# Learned estimates of DFT results for real and hypothetical materials

| formula | symmetry | functional | εs |
|---|---|---|---|
| MnSb3(PO4)6 | P1 | ML-r2SCAN+U and HSE06 | 7 |
| ZrWTeO8 | P1 | ML-r2SCAN | 20 |
| BiB2S4 | P4/nnc | ML-r2SCAN | 15 |
| cubic potassium hexafluoromanganate | - | ML-r2SCAN+U and HSE06 | 5.0 |
| Sc2SiO5 | C2/c | ML-r2SCAN | 13 |
| Zn6Ni23FeO30 | Cm | ML-r2SCAN+U+rVV10 and HSE06 | 11 |
| AgNi2I5 | Cmcm | ML-r2SCAN | 9 |
| Sr6CaC3O17 | R-3m | ML-r2SCAN | 13 |
| NaAgTc2O8 | P-3m1 | ML-r2SCAN | 6.3 |
| SrWO4 | I41/amd | ML-r2SCAN | 6.5 |
| Si7Se12Te2 | I-4 | ML-HSE06 | 5.6 |
| ordered Zn2Hf0.875Ti0.125O4 | C2/m | ML-PBEsol | 19 |
| HgCdBr4 | R-3m | ML-r2SCAN and r2SCAN+rVV10 | 9 |
| LiSnCrF6 | P-31c | ML-r2SCAN+U and HSE06 | 17 |
| C9H19O5P | P-1 | ML-r2SCAN | 3.7 |
| PO2 | C2/m | ML-r2SCAN+U and HSE06 | 6.3 |
| CuMgAsO4 | I422 | ML-r2SCAN | 9 |
| CaBa3Ti4O12 | Cmmm | ML-r2SCANh | 149 |
| MgSnF6 (magnesium hexafluorostannate) | P1 | ML-r2SCAN | 4.8 |
| AgSeCN | C2/c | ML-r2SCAN | 8 |
| sulfoapatite Ba10(PO4)6S | - | ML-r2SCAN | 12 |
| NiTiSi2O7 | Cmcm | ML-r2SCAN | 9 |
| Ba6Co3FeO12 | C2 | ML-r2SCAN+U and PBEsol+U | 21 |
| HgGe2Zn2O7 | P-1 | ML-HSE06 | 9 |